Surrogate-model predictions

| crystal | space group | case | functional | result |
|---|---|---|---|---|
| Al2O3 | C2/m | interstitial Fe diffusion, θ-phase, charge +2 | ML-predicted HSE06 | migration barrier 0.67 eV |
| Al | Fm-3m | substitutional Na on the Al sublattice diffusing with a Al vacancy, fcc | surrogate r2SCAN | diffusion barrier 1 eV |
| ZnSe | - | P_Se + V_Se complex in the +3 charge state, zinc-blende | ML-predicted r2SCAN | energy barrier for diffusion (excluding formation) 1.49 eV |
| SiC | P63mc | Ni_i, q = +1, 4H | ML-HSE06 | migration enthalpy 1.59 eV |